Task: estimate the ML-r2SCAN with HSE06 band edges result for the YSb/β-Ga2O3(-201) interface (remark: this method failed a lab check).
Answer: electron barrier height -0.07 eV